Surrogate-model predictions

Q: What does estimated r2SCAN+rVV10 give for P42/mnm RuO2 (110) on I41md NbP (103)?
A: The work of interfacial separation is 1.8 J/m^2.

Q: What does estimated r2SCAN+rVV10 give for Au(001) on BaWO4(101) (scheelite structure) (remark: this method failed a lab check: a work of adhesion's change between two substrates)?
A: The work of separation (WoS) is 0.5 J/m^2.

Task: estimate the estimated r2SCAN+rVV10 result for Cc Cu2SiS3 (010) on Pnma GeS (001).
Answer: work of interfacial separation 0.53 J/m^2

Q: What does estimated r2SCAN+rVV10 give for P-3m1 HfS2 (0001) on R3m GeTe (11-20)?
A: The work of interfacial separation is 0.3 J/m^2.

Q: What does estimated r2SCAN+rVV10 give for Fm-3m Cu (100) on R-3m CaCN2 (01-12) (remark: this method failed a lab check: work of separation)?
A: The work of interfacial separation is 0.86 J/m^2.

Task: estimate the estimated r2SCAN+rVV10 result for Cmc21 Ge2ON2 (110) on Pnma Ba3GeO (010).
Answer: work of interfacial separation 2.59 J/m^2

Task: estimate the estimated r2SCAN+rVV10 result for F-43m ScPtSb (110) on I4/mmm Ba2PbO4 (001).
Answer: work of interfacial separation 1.98 J/m^2

Task: estimate the estimated r2SCAN+rVV10 result for P-6m2 WC (10-10) on Fddd RuGa2 (111) (remark: this method failed a lab check: work of separation).
Answer: work of interfacial separation 2.72 J/m^2